Surrogate-model predictions

[ML-estimated r2SCAN+rVV10] Pm-3m Cu3Au(100) on P63/mmc Os(10-11): separation work = 4.95 J m⁻²
[ML-estimated r2SCAN+rVV10] Ta(110) on Sc-ended ScB2(11−21) (aluminium diboride structure) (remark: this method has passed no lab check, and failed one on pairs that react): ideal work of separation (W_sep) = 2.7 J m⁻²
[ML-estimated r2SCAN+rVV10] Hf₃Te₂ (001)/Sn (110) interface: separation work = 0.41 J m⁻²
[ML-estimated r2SCAN+rVV10] SrS (100)/BaO₂ (001) interface: separation work = 0.42 J m⁻²
[ML-estimated r2SCAN+rVV10] P63/mmc Ti(0001) on P4/nmm NdSF(001) (remark: this method failed a lab check: work of separation): separation work = 2.47 J m⁻²
[ML-estimated r2SCAN+rVV10] NbSe₂ (0001)/AlSb (110) interface (remark: this method failed a lab check: work of separation): separation work = 0.54 J m⁻²
[ML-estimated r2SCAN+rVV10] Cmcm AgCuS(010) on F-43m ThNiSn(110): separation work = 2.11 J m⁻²
[ML-estimated r2SCAN+rVV10] Zr₂Ni (101)/ScSi (111) interface: separation work = 3.45 J m⁻²
[ML-estimated r2SCAN+rVV10] Sc₂O₃ (100)/RuIn₃ (001) interface: separation work = 1.59 J m⁻²
[ML-estimated r2SCAN+rVV10] Sb (0001)/RbTbSe₂ (0001) interface (remark: this method failed a lab check: work of separation): separation work = 0.25 J m⁻²
[ML-estimated r2SCAN+rVV10] InPS₄ (100)/Mg₂NF (001) interface: separation work = 0.32 J m⁻²
[ML-estimated r2SCAN+rVV10] MgCu₂ (111)/LaCuOSe (101) interface (remark: this method failed a lab check: work of separation): separation work = 1.38 J m⁻²
[ML-estimated r2SCAN+rVV10] CrB (021)/BeO (101̄0) interface (remark: this method failed a lab check: work of separation): separation work = 1.23 J m⁻²
[ML-estimated r2SCAN+rVV10] CaCd₂Sb₂ (101̄1)/Bi₂O₂Te (112) interface: separation work = 0.71 J m⁻²
[ML-estimated r2SCAN+rVV10] P-43m Cu3NbS4(100) on I-42m Cu2WS4(001): separation work = 0.66 J m⁻²
[ML-estimated r2SCAN+rVV10] film of Al (111) on Fe2P-type Pd₂Si (112̄1) (remark: this method has passed no lab check, and failed one on pairs that react): ideal work of separation (W_sep) = 2.7 J m⁻²
[ML-estimated r2SCAN+rVV10] P42/mmc PtS(101) on R-3 BiI3(01-12): separation work = 0.63 J m⁻²
[ML-estimated r2SCAN+rVV10] Nb (100)/Rb₂ZnCl₄ (001) interface (remark: this method failed a lab check: work of separation): separation work = 0.59 J m⁻²
[ML-estimated r2SCAN+rVV10] Ge (100)/ZnAl₂Te₄ (100) interface: separation work = 0.94 J m⁻²
[ML-estimated r2SCAN+rVV10] PtTe (0001)/SrZnO₂ (001) interface (remark: this method failed a lab check: work of separation): separation work = 0.65 J m⁻²
[ML-estimated r2SCAN+rVV10] TiO₂ (100) (P4₂/mnm)/BaBiO₃ (111) interface: separation work = 1.45 J m⁻²
[ML-estimated r2SCAN+rVV10] Cu (100)/Sc₂Si₂O₇ (110) interface (remark: this method failed a lab check: work of separation): separation work = 0.78 J m⁻²
[ML-estimated r2SCAN+rVV10] Ta(110) on LaScO3(010) (orthorhombic perovskite structure) (remark: this method failed a lab check: a work of adhesion's change between two substrates): ideal work of separation (W_sep) = 2.02 J m⁻²
[ML-estimated r2SCAN+rVV10] CoGe₂ (111)/Ca (110) interface: separation work = 2.38 J m⁻²